Y3ScPt4 in P4/mmm, tetragonal, Sc_Y + Y_Sc antisite pair, charge: 0 | ML-DFT (r2SCAN) | E_f (close antisite pair) -0.1 eV
Y6ZnIn2 in P-62m, hexagonal, In_Zn + Zn_In antisite pair, charge: 0 | ML-DFT (r2SCAN) | E_f (close antisite pair) 0.5 eV
Zr2InN in R-3m, rhombohedral, In_Zr + Zr_In antisite pair, charge: 0 | ML-DFT (r2SCAN) | E_f (close antisite pair) 3.5 eV
BaSb2 in P21/m, monoclinic, Sb_Ba + Ba_Sb antisite pair, charge: 0 | ML-r2SCAN+rVV10 | E_f (close antisite pair) 2.5 eV
Ba2NbWO6 in Fm-3m, cubic, Nb_W + W_Nb antisite pair, charge: 0 | ML-r2SCAN+U | E_f (close antisite pair) 1.0 eV
Ca2ScAl3FeGe2 in R-3m, Al and Ge on each other's sites, charge: 0 | ML-DFT (r2SCAN) | E_f (close antisite pair) 0.7 eV
Fe3Ta2S8 in Pbam, orthorhombic, S_Fe + Fe_S antisite pair, charge: 0 | ML-DFT (r2SCAN) | E_f (close antisite pair) 3.2 eV
Pt3Se4 in R-3m, rhombohedral, Pt_Se + Se_Pt antisite pair, charge: 0 | ML-r2SCAN+rVV10 | E_f (close antisite pair) 2.4 eV
RbGa3F10 in Pmma, orthorhombic, Ga_Rb + Rb_Ga antisite pair, charge: 0 | ML-DFT (r2SCAN) | E_f (close antisite pair) 4.8 eV
CoIn2SnO6 in R3, rhombohedral, In_Sn + Sn_In antisite pair, charge: 0 | ML-DFT (r2SCAN) | E_f (close antisite pair) 0.1 eV
Co3Rh2Ga8 in Cmmm, orthorhombic, Rh_Co + Co_Rh antisite pair, charge: 0 | ML-DFT (r2SCAN) | E_f (close antisite pair) 0.0 eV
MgPd5Te2 in I4/mmm, tetragonal, Te_Pd + Pd_Te antisite pair, charge: 0 | ML-DFT (r2SCAN) | E_f (close antisite pair) 2.0 eV
ScPd in Cmcm, Pd and Sc on each other's sites, charge: 0 | ML-DFT (r2SCAN) | E_f (close antisite pair) 2.7 eV
MnNbVO6 in P21/m, Mn and Nb on each other's sites, charge: 0 | ML-DFT (r2SCAN) | E_f (close antisite pair) 1.1 eV
CsAcNb2O7 in P4/mmm, tetragonal, Ac_Nb + Nb_Ac antisite pair, charge: 0 | ML-DFT (r2SCAN) | E_f (close antisite pair) 3.5 eV
HfZr2Mn3Si6 in Immm, Mn and Si on each other's sites, charge: 0 | ML-DFT (r2SCAN) | E_f (close antisite pair) 1.9 eV